(10-1)-oriented Au6YCa2 surface (C2/m) by ML-DFT-r2SCAN -> work function 3.47 eV
(10-11)-oriented Au3Sr surface (P63/mmc) by ML-DFT-r2SCAN -> work function 3.74 eV